Surrogate-model predictions

- monoclinic HfO2 (P21/c), Ba_Hf substitution paired with tellurium in place of one oxygen atom: estimated HSE06 stabilization energy of the pair in Ba_Hf(0) + Te_O(+4) → Ba_Hf–Te_O(+4) 3.94 eV
- bixbyite Sc2O3, Ga on Sc's site next to interstitial H: ML-HSE06 binding energy in the neutral charge state 0.56 eV
- wurtzite ZnO (P63mc), Ag_Zn substitution paired with substitutional selenium on the oxygen sublattice: ML-HSE06 binding energy (Fermi level at mid-gap) 0.41 eV
- zinc-blende InP (F-43m), B on In's site next to Cu on In's site: surrogate HSE06 fixed-charge binding energy (q = -2) -0.03 eV
- MgO (Fm-3m), one H atom in an interstitial position with a single Co interstitial as its nearest neighbour: surrogate HSE06 energy gain upon Co_i(-1) + H_i(-1) → Co_i–H_i(-2) 0.14 eV
- wurtzite GaN, extra Co atom between lattice sites with the F interstitial as its nearest neighbour: ML-estimated HSE06 binding energy (positive if they attract) (Co_i(+2) + F_i(-1) → Co_i–F_i(+1)) 1.42 eV
- alpha-quartz SiO2 (P3221), Se on O's site next to interstitial O: ML-predicted HSE06 energy gain upon Se_O(+1) + O_i(0) → Se_O–O_i(+1) 3.21 eV
- bulk 2H-WS2, tantalum on the tungsten site beside rhenium on the tungsten site: surrogate HSE06 binding energy (positive if they attract) (Fermi level at the conduction band's bottom) -0.06 eV
- h-BN, nearest-neighbor pair of an extra, interstitial nickel atom and aluminum substituting for boron: ML-predicted HSE06 charge-conserving binding energy for Al_B(-2) + Ni_i(0) → Al_B–Ni_i(-2) 1.34 eV
- monoclinic Ga2O3, La on Ga's site next to Si on Ga's site: ML-estimated HSE06 energy released by the reaction La_Ga(0) + Si_Ga(+1) → La_Ga–Si_Ga(+1) 0.16 eV
- β-Si3N4 (P63/m), Ag on Si's site next to Ti on Si's site: ML-predicted HSE06 fixed-charge binding energy (q = 0) 0.32 eV
- zinc-blende GaAs, extra O atom between lattice sites as a nearest neighbour of Zn on the Ga sublattice: ML-estimated HSE06 binding energy (positive if they attract) (Fermi level at mid-gap) 0.03 eV
- rutile TiO2, 1NN complex of the F_O substitutional defect with the B_Ti substitutional defect: ML-HSE06 charge-conserving binding energy for B_Ti(-1) + F_O(+1) → B_Ti–F_O(0) 0.31 eV
- bulk 2H-WSe2, Ga_W substitutional defect immediately neighbouring the P-on-W substitution: ML-estimated HSE06 binding energy (positive if they attract) (Ga_W(-1) + P_W(+1) → Ga_W–P_W(0)) 0.59 eV
- crystalline InGaZnO4, with Ga and Zn ordered in rows, complex of Ge in place of one In atom and a missing Zn atom: ML-estimated HSE06 binding energy for all-neutral constituents 2.32 eV
- HfZrO4 (Pc), first-neighbour pair formed by Ge occupying one Hf site and the N_i defect, an ordered alloy: surrogate HSE06 pair binding energy at total charge +2 1 eV
- hexagonal La₂O₃ (P3̄m1), interstitial hydrogen neighboring interstitial vanadium: ML-estimated HSE06 hybrid DFT binding energy (positive if they attract) (H_i(-1) + vanadium_i(+2) → H_i–vanadium_i(+1)) 0.85 eV
- SiGe, ordered as zinc blende (the real alloy is random), Bi on Si's site next to interstitial O: surrogate HSE06 energy released by the reaction Bi_Si(-1) + O_i(0) → Bi_Si–O_i(-1) 0.06 eV
- zinc blende AlAs, As-site F neighboring the vanadium interstitial: surrogate hybrid DFT (HSE06) binding energy (positive if they attract) (F_As(0) + vanadium_i(+1) → F_As–vanadium_i(+1)) 1.15 eV
- molybdenite (MoS2) (P63/mmc), substitutional Ca on the Mo sublattice next to K replacing a Mo atom: ML-predicted HSE06 energy gain upon Ca_Mo(0) + K_Mo(0) → Ca_Mo–K_Mo(0) 2.06 eV
- bixbyite In2O3, Y at an In site paired with an extra, interstitial H atom: estimated HSE06 fixed-charge binding energy for Y_In(0) + H_i(+1) → Y_In–H_i(+1) 0.1 eV
- Ge-I, As_Ge-C_i complex: surrogate HSE06 complex binding energy, As_Ge(+1) + C_i(-1) → As_Ge–C_i(0) 0.62 eV
- 4H-SiC, Mg on Si's site next to interstitial Ni: ML-estimated HSE06 binding energy (attraction positive) for Mg_Si(-1) + Ni_i(+1) → Mg_Si–Ni_i(0) 1.97 eV
- corundum (Al2O3), substitutional gallium on the aluminum sublattice paired with tin at an aluminum site: ML-predicted HSE06 binding energy of the complex formed via Ga_Al(0) + Sn_Al(+1) → Ga_Al–Sn_Al(+1) 0.03 eV